Estimates, from a fitted model

For each compound: ML-estimated enthalpy of formation [eV/atom]; ML-estimated volume per atom [Å³]; ML-estimated melting point [K]
LaSn2 = -0.72 29 1500
SrY0.13Ce0.87O2.975 = -3.53 15.6 2200
As4Ba17O17Sc6Se3 = -2.83 23 2000
Si0.9Tl0.1 = 0.05 19.9 1200
Lu5Pd2 = -0.62 25 1400
AuHg3 (space group No. 194) = -0.04 21 520
CrO12Y6 = -3.53 13.5 2100
HfAl1.4Zn1.6 = -0.44 16.6 1500